Li3BaP2 (space group C2/m), (101) surface
functional: ML-r²SCAN+rVV10
IP: 2.75 eV